SrGaVO₆ [P4₂nm, no. 102]
functional: ML-r2SCAN+U
μ_0M: 0.008 T